Values estimated by a neural network for real and hypothetical materials (not simulated directly)

TiW$_4$Sc$_{10}$ [I4/mmm]; ML-r2SCAN; formation energy: 0.09 eV/atom
glassy Se$_{0.43}$As$_{0.3}$Ge$_{0.19}$Te$_{0.08}$; ML-r²SCAN+D3 (remark: a learned potential made the glass); estimated electronic gap not counting tail states: 1.47 eV
Sr$_2$Ir$_4$CuGe$_3$ [P$\bar{4}$m2]; ML-r2SCAN; bare plasma frequency ω$_{pl}$: 3.35 eV
PdAs2S4 [P21/c]; ML-r²SCAN+rVV10; m$_e$*: 0.91 m_0
TaPtTe$_3$ [P3]; ML-PBEsol; formation energy: -0.34 eV/atom
Ca$_2$Mg$_2$Ga$_2$CuAgS$_8$ [P1]; ML-r2SCAN; bulk modulus: 55 GPa
PuB12 [Fm-3m]; ML-r2SCAN; modulus of elasticity in shear: 230 GPa
Er$_3$CIn$_2$ [P$\bar{3}$m1]; ML-r2SCAN; resistivity ρ at 300 K: 42.3 μΩ-cm
amorphous Hf63Al31Co6 oxide; ML-r²SCAN with HSE06's shift (remark: a learned potential made the glass; this method failed a lab check); estimated Tauc band gap: 4.87 eV
interface between Rh(111) and MgO(001) (rock salt type); ML-r²SCAN+rVV10 (remark: this method failed a lab check); W$_{sep}$: 0.99 J m-2
Ag$_2$GaAlSe$_4$ [I$\bar{4}$], Br$_{Se}$ center; ML-DD-RSH-CAM (remark: further charges may be stable); E(−1/0) - E$_{VBM}$: 2.34 eV
amorphous Ag31Ge20Te49; ML-r²SCAN with HSE06's shift (remark: a learned potential made the glass; this method failed a lab check); estimated Tauc band gap: 0.47 eV